Neural-network predictions:

KBi(SO4)2 in R32 was studied in ML-r²SCAN, where its shear modulus equals 17 GPa.